# Neural-network predictions for materials that may not exist (not first-principles results)

At the ML-GGA-PBEsol level, the intermetallic Cd2Au3Zn3(102) surface (space group P4mm, no. 99) shows a surface energy of 0.84 J/m².
At the ML-GGA-PBEsol level, the intermetallic NiAg3(001) surface (space group P4/nmm, no. 129) shows a surface energy of 1.05 J/m².